About these data: all values are estimated by a machine-learned model of the named method and are neither calculated nor measured. Some random noise has been added.

Here the association energy (neutral pair from neutral constituents, > 0 is attractive) for a C–Ti defect pair (C_Se–Ti_W) in 2H-WSe2 is given by ML-HSE06 as 0.89 eV.
We report the ML-HSE06 binding energy (positive if they attract) (between neutral defects) for interstitial Mn next to interstitial Nb in C (Fd-3m) as 5.1 eV.
Modelling an interface between a-Sn0.6Zn0.4O1.6 and Si(001) containing a single H interstitial (remark: an idealized interface; a learned potential made the glass) with ML-r2SCAN, one finds that the minimum segregation energy (interface minus semiconductor interior, at the most favourable site) is -1.88 eV.
The ML-HSE06 result for the incremental interstitial binding energy of the Fe interstitial trapped by a vacancy decorated with three Ga on adjacent substitutional sites in diamond-cubic Ge (Fd-3m) (remark: all defects neutral) is about 2.7 eV.
At the ML-HSE06 level, the binding energy of the complex for neutral pair from neutral constituents (> 0 is attractive) for substitutional C on the Ce site next to substitutional Ga on the Ce site in ceria (CeO2) is 2.55 eV.
[ML-r2SCAN] The interfacial dopant segregation energy for C on the Si sublattice at the interface of HfGe on SiGe(001) (remark: an idealized interface) is about -1.20 eV.
The binding energy Eb (positive if bound) for neutral pair from neutral constituents that ML-HSE06 assigns to P on N's site next to interstitial Nb in wurtzite GaN (P63mc) is 1.0 eV.
Evaluating the binding energy (positive if bound) for neutral pair from neutral constituents for the vacancy-carbon pair (Vac_Ti–C_Ti) in rutile TiO2 (P4_2/mnm, #136) with ML-HSE06 gives 0.01 eV.
Question: For the Ag_Si–Al_Ge pair in zinc-blende Si0.5Ge0.5 (#216, ordered arrangement of the alloy atoms), what is the complex binding energy (> 0 is attractive) for neutral defects in ML-HSE06? Answer: 0.7 eV.
Applied to Si on O's site next to Te on O's site in alpha-SnO (P4/nmm), ML-HSE06 gives the pair binding energy (neutral defects, isolated defects minus complex) as 0.07 eV.
